Machine-learned estimates follow: all values approximate what the named method would give, and none is a calculation or measurement. Some random noise has been added.

We consider Bi(0001) on NbO(110) (niobium monoxide structure) with Mn impurities at 5.0e14 cm⁻² between them (remark: not checked against measurements), for which the ML-r2SCAN work of separation is about 1.97 J/m².
Evaluating the relaxed work of separation (impurity left on the energetically preferred surface) for the CuAu(101)-on-Ti-ended TiB2(0001) (aluminium diboride structure) interface carrying Mn impurities at 9.5e14 cm⁻² (remark: this method has passed no lab check, and failed one on pairs that react) with ML-r2SCAN+rVV10 gives 3.9 J/m2.
Here the separation energy per unit area (after relaxation, impurity kept on the side that minimizes the energy) for Ag(111) on TaN-ended ε-Fe2N-type Ta2N(11-21) with B at an areal density of 6.9 nm^-2 where the two meet (remark: this method has passed no lab check, and failed one on pairs that react) is given by ML-r2SCAN+rVV10 as 3.0 J/m2.
Applied to the interface between Ta(110) and N-ended Ta2N(-12-11) (ε-Fe2N structure) containing 8.8 atoms/nm² of O (remark: not checked against measurements), ML-r2SCAN gives the relaxed work of separation (impurity left on the energetically preferred surface) as about 2.0 J/m2.
ML-r2SCAN+rVV10 predicts the relaxed interfacial work of separation for Mo(110) on C-ended ζ-Fe2N-type W2C(110) with C at a coverage of 3/4 ML trapped beneath the film (remark: this method has passed no lab check, and failed one on pairs that react) to be 3.3 J/m2.
The ML-r2SCAN result for the interfacial work of separation of the V(110)/rhombohedral oxyfluoride-type YOF(0001) interface with 2.0e14 atoms/cm² of N (remark: not checked against measurements) is 0.9 J/m².
